# Machine-learning estimates

Calculations on Mo1 Ni2 Zn1 (P4/mmm, tetragonal) with ML-r2SCAN yield a resistivity times mean free path of 8.6 ×10⁻¹⁶ Ω m². With ML-r2SCAN with spin–orbit coupling, we obtain for Fr1 In1 K2 Sb2 (Cmce, orthorhombic) a conduction spin splitting of 0.0 meV.